| Formula | Space group | Theory | θD [K] |
|---|---|---|---|
| Eu₂Zr₆In₅Sn | P4/mmm, no. 123 | ML-r2SCAN | 253 |
| Pb₃O₄ | Fd3̄m, no. 227 | ML-r2SCAN | 179 |
| Gd₄MgSeO₈ | P1̄, no. 2 | ML-r2SCAN | 373 |
| Ta₅Nb₂Pt | C2/m, no. 12 | ML-r2SCAN | 284 |